Values estimated by a neural network for materials that may not exist (not first-principles results)

| compound | space group | system | method | surface energy σ [J/m²] |
|---|---|---|---|---|
| Os7Mg3 | C2/m | (310) surface | ML-r²SCAN | 2.0 |
| (111)-oriented orthorhombic SCoNiRh surface | #47 | - | ML-r²SCAN | 1.2 |